Estimated by a model fitted to DFT

We ran ML-predicted r²SCAN+rVV10 on P6422 TaSi2(0001) on R-3m KSmS2(10-14) (remark: this method failed a lab check: work of separation) and found that its work of interfacial separation is 1.15 J/m^2.
When Mo2B(211) on LaRh(001) is calculated with ML-predicted r²SCAN+rVV10, the work of interfacial separation is 2.99 J/m^2.
When BiS2(10-1) on CeO2(111) is calculated with ML-predicted r²SCAN+rVV10, the work of interfacial separation is 0.7 J/m^2.
When Pt(100) on Li2S(110) is calculated with ML-predicted r²SCAN+rVV10 (remark: this method failed a lab check: work of separation), the work of interfacial separation is 1.83 J/m^2.
We ran ML-predicted r²SCAN+rVV10 on ThNi2(10-10) on ZrTe3(10-1) and found that its work of interfacial separation is 2.89 J/m^2.
We ran ML-predicted r²SCAN+rVV10 on Mg2NF(001) on Ba2CaWO6(110) and found that its work of interfacial separation is 2.27 J/m^2.
We ran ML-predicted r²SCAN+rVV10 on LuPd(100) on Sr3BiN(100) (remark: this method failed a lab check: work of separation) and found that its work of interfacial separation is 1.19 J/m^2.
When CoAl(100) on Li3NbO4(100) is calculated with ML-predicted r²SCAN+rVV10 (remark: this method failed a lab check: work of separation), the work of interfacial separation is 1.76 J/m^2.